compound; space group; method; remark; highest phonon wavenumber at q = 0 (without LO–TO splitting) [cm⁻¹]
orthorhombic CMn2; Pnnm; ML-DFT (r2SCAN); without LO-TO splitting; 648
monoclinic CdCu2S3SeSi; Cm; ML-r²SCANh; without LO-TO splitting; 503
KTcO4; Pnma; ML-DFT (r2SCAN); without LO-TO splitting; 979
AgMnPtO6; C2/c; ML-DFT (r2SCAN); without LO-TO splitting; 644
HfNi2Si2; I4/mmm; ML-DFT (r2SCAN); without LO-TO splitting; 499
hexagonal K2S; P63/mmc; ML-r²SCAN+rVV10; without LO-TO splitting; 203
monoclinic AuF5Mg; P21/c; ML-DFT (r2SCAN); without LO-TO splitting; 627
orthorhombic Ge2NaP3; Cmc21; ML-DFT (r2SCAN); without LO-TO splitting; 414
LiLaSiO4; P21/c; ML-DFT (r2SCAN); without LO-TO splitting; 984
orthorhombic CuF4Ni; Cmc21; ML-DFT (r2SCAN); without LO-TO splitting; 537
monoclinic I4LiO12Pd; P21/c; ML-DFT (r2SCAN); without LO-TO splitting; 818
rhombohedral Cr3Na4NpS8; R-3m; ML-DFT (r2SCAN); without LO-TO splitting; 335
tetragonal As3BiCr2Se12; P-4m2; ML-r²SCAN+rVV10; without LO-TO splitting; 299
RbLiMoO4; P63; ML-DFT (r2SCAN); without LO-TO splitting; 952
tetragonal HfMg6O10Si; I41/a; ML-DFT (r2SCAN); without LO-TO splitting; 871
orthorhombic Au2CdGeS4; Pna21; ML-r²SCAN+rVV10; without LO-TO splitting; 411
Na2CoV2O7; P-421m; ML-r²SCAN+U; without LO-TO splitting; 959
cubic Ba8Cu7Sn; Fm-3m; ML-r²SCAN+rVV10; without LO-TO splitting; 142
trigonal H2Ni16O17; P-3m1; ML-r²SCAN+U; without LO-TO splitting; 2078
hexagonal Ag14Ge4LaPd3Se4Te4; P-62m; ML-DFT (r2SCAN); without LO-TO splitting; 223
rhombohedral AsLa3Te3; R3c; ML-r²SCAN+rVV10; without LO-TO splitting; 164
monoclinic Cd2Te3Zn; Cc; ML-r²SCAN+rVV10; without LO-TO splitting; 175
tetragonal La2O5Pu2Se2; I4/mmm; ML-DFT (r2SCAN); without LO-TO splitting; 591
monoclinic FeO8Pa2Zn2; C2/c; ML-r²SCAN+U; without LO-TO splitting; 708
monoclinic MgC4N3H5Cl2; P21/m; ML-r²SCAN+rVV10; without LO-TO splitting; 3490
rhombohedral MoNi2; R-3m; ML-DFT (r2SCAN); without LO-TO splitting; 302
rhombohedral Ba3GaLaS6; R-3c; ML-r²SCAN+rVV10; without LO-TO splitting; 310
monoclinic Ca6Ge3Se5Tb; P21; ML-DFT (r2SCAN); without LO-TO splitting; 258
orthorhombic P2PrS7Tl; Pmma; ML-r²SCAN+rVV10; without LO-TO splitting; 619
tetragonal Ga6La5Ru3Zn11; P42/mmc; ML-DFT (r2SCAN); without LO-TO splitting; 252
Ta3W2B5; C2/c; ML-DFT (r2SCAN); without LO-TO splitting; 722
hexagonal AlHfMo2Tc2; P63/mmc; ML-DFT (r2SCAN); without LO-TO splitting; 354